crystal; symmetry; method; ideal solar cell efficiency for a 0.5 μm thick absorber with direct absorption only [%]
silver magnesium aluminum telluride (AgMgAlTe3); No. 8; ML-r2SCAN+rVV10 shifted to the HSE06 gap; 19.6
ordered K1.75Na0.25Li2PuTe4; No. 14; ML-r2SCAN+rVV10 shifted to the HSE06 gap; 25.5
strontium thorium fluoride (SrThF6); No. 5; ML-r2SCAN+rVV10 shifted to the HSE06 gap; 0.0
cesium cadmium hydride (Cs2CdH4); No. 62; ML-r2SCAN shifted to the HSE06 gap; 0.0